Sr3CoRhO6 (P-1) by ML-r2SCAN meta-GGA => hydrostatic bulk modulus 115 GPa
ZnAu4Al (Amm2) by ML-r2SCAN meta-GGA => hydrostatic bulk modulus 134 GPa
Nb3B3P (Cmcm) by ML-r2SCAN meta-GGA => hydrostatic bulk modulus 259 GPa
Ni2PtAl3 (P4/mmm) by ML-r2SCAN meta-GGA => hydrostatic bulk modulus 188 GPa
Co2ZnC (P63/mmc) by ML-r2SCAN meta-GGA => hydrostatic bulk modulus 197 GPa
Ir4Ga3Pt (P4/mmm) by ML-r2SCAN meta-GGA => hydrostatic bulk modulus 259 GPa
Hf4FeGaC2 (P-6m2) by ML-r2SCAN meta-GGA => hydrostatic bulk modulus 150 GPa
Pr6CrO12 (R-3) by ML-r2SCAN meta-GGA => hydrostatic bulk modulus 134 GPa
HfZrAuRh (P4mm) by ML-r2SCAN meta-GGA => hydrostatic bulk modulus 161 GPa
Zr2Cr3Mn (I4mm) by ML-r2SCAN meta-GGA => hydrostatic bulk modulus 83 GPa
NbPdSc2 (P4/mmm) by ML-r2SCAN meta-GGA => hydrostatic bulk modulus 111 GPa
Pb6LaO7Cl (Cmcm) by ML-r2SCAN+rVV10 => hydrostatic bulk modulus 32 GPa
Cs4PbFeO6 (Amm2) by ML-r2SCAN+U => hydrostatic bulk modulus 34 GPa
Ba8N2Al (C2/m) by ML-r2SCAN+rVV10 => hydrostatic bulk modulus 9 GPa
Mg2TeS (Cm) by ML-r2SCAN+rVV10 => hydrostatic bulk modulus 47 GPa
Zn3Mn(PO4)4 (Pm) by ML-r2SCAN+U => hydrostatic bulk modulus 51 GPa